Cs2MnBr4 (P21/m) by ML-r2SCAN+U+rVV10 -> CBM effective mass 0.44 mₑ
YMg4Zn9Ag2 (P21/c) by ML-DFT (r2SCAN) -> formation energy from the elements -0.18 eV per atom